Estimated by a model fitted to DFT

| Formula | Symmetry | System | Functional | Remark | Result |
|---|---|---|---|---|---|
| baddeleyite-type hafnium oxide | - | Ca–Na complex (Ca_{Hf}–Na_{i}) | ML-predicted hybrid DFT (HSE06) | - | binding energy (positive if they attract) (Fermi level at the conduction band's bottom) 0.42 eV |
| alpha-quartz SiO2 | P3221 | Be on Si's site next to a vacancy of O | surrogate hybrid DFT (HSE06) | - | binding energy (positive if they attract) (Be_Si(0) + v_O(+2) → Be_Si–v_O(+2)) 2.54 eV |
| 4H-silicon carbide | - | Zn–Zn complex (ZnC–ZnSi) | ML-predicted hybrid DFT (HSE06) | shallow levels aren't counted | transition level above valence band (-3/-4) 3.09 eV |
| monoclinic ZrO2 | P21/c | In on Zr's site next to Na on Zr's site | ML-predicted hybrid DFT (HSE06) | shallow levels aren't counted | transition level above valence band (0/-1) 0.74 eV |
| sapphire (alumina) | - | Ge–I complex (GeAl–IO) | ML-estimated hybrid DFT (HSE06) | shallow levels aren't counted | transition level above valence band (0/-2) 7.02 eV |
| monoclinic gallium oxide | - | Sn–Ni complex (Sn_{Ga}–Ni_{i}) | ML-hybrid DFT (HSE06) | - | binding energy (positive if they attract) (Fermi level at the host's own trapped hole's level) -0.97 eV |